Values estimated by a neural network (not first-principles results)

We ran ML-r2SCAN with HSE06 band edges on Sn vacancy in Zn2SnS4 in Imma (remark: further charges may be stable) and found that its (0/1-) level relative to the valence band maximum is 1.01 eV.
We ran ML-r2SCAN on tetragonal BiIn3Pt4Sr2 in #115 and found that its Drude plasma frequency is 3.99 eV.
We ran ML-r2SCAN on cubic Pd7Sc4Ge6 in #229 and found that its average linear thermal expansivity at T = 300 K is 12.9 10⁻⁶/K.
We ran ML-RPBE on the (102) surface of Cs2(OH)Br in P21/m and found that its DFT-RPBE adsorption energy E_ads of H is 0.97 eV.
We ran ML-r2SCAN on the (101) surface of MnFe2B2 in Cmmm and found that its surface energy σ is 2.38 J m⁻².
We ran ML-r2SCAN with HSE06's shift on melt-quenched amorphous zirconium oxynitride (N/(N+O) = 0.55) (remark: a learned potential made the glass; this method failed a lab check) and found that its estimated Eg (Tauc) is 2.88 eV.
We ran ML-GW (G₀W₀@r2SCAN) on triclinic Ag2Ga2Lu6Se12S in #2 and found that its estimated VBM–CBM gap is 2.58 eV.
When orthorhombic SnTiTe4 in #36 is calculated with ML-r2SCAN+rVV10, the r2SCAN-BTE orientationally averaged lattice thermal conductivity at 300 K in the isotopically pure limit is 2.31 W/(m K).
We ran ML-r2SCAN on tetragonal GaPb2AgS4 in #121 and found that its r2SCAN-BTE orientationally averaged lattice thermal conductivity at 300 K in the isotopically pure limit is 0.54 W/(m K).
When the (0001) surface of MoAl15C8 in P3m1 is calculated with an ML model of the study of adsorption in HSE06 (starting from r2SCAN's structures), the CO adsorption energy (HSE06) is -0.85 eV.
We ran ML-r2SCAN on the a-SiO2/a-HfO2 heterostructure with a ternary oxide interlayer of 75 cation% W and 25 cation% Nd (remark: a learned potential made the glass; this method failed a lab check; the HfO2 is largely crystalline) and found that its Vt shift is -0.290 V.
We ran ML-r2SCAN on a film of TiCu2Al on AlN(000-1) and found that its interfacial energy is 2.14 J m⁻².
When Pb(001) on SrF2(111) (fluorite structure) is calculated with ML-r2SCAN+rVV10 (remark: this method failed a lab check), the work of separation is 0.26 J m⁻².
When melt-quenched amorphous silicon tantalum oxynitride (Ta/(Si+Ta) = 0.22, N/(N+O) = 0.14) is calculated with ML-r2SCAN (remark: a learned potential made the glass), the formation energy is -2.59 eV atom⁻¹.
When orthorhombic Sc4RaBa2O9 in #41 is calculated with ML-r2SCAN, the r2SCAN-BTE orientationally averaged lattice thermal conductivity at 300 K in the isotopically pure limit is 2.98 W/(m K).
We ran ML-r2SCAN with hybrid band edges on the a-Al0.8Mg0.2O1.2N0.13/GaN insulator-semiconductor interface (remark: a learned potential made the glass; this method failed a lab check) and found that its conduction-band offset ΔEc (insulator relative to the semiconductor) is 2.08 eV.